A fitted model's guesses for known or invented materials (not calculations)

| Formula | Space group | Theory | Hole mass [m_e] |
|---|---|---|---|
| Ga2(SiO3)3 | R3 | ML-r2SCAN+U | 7.0 |
| HoLaK2P8O24 | Aea2 | ML-DFT-r2SCAN | 15.4 |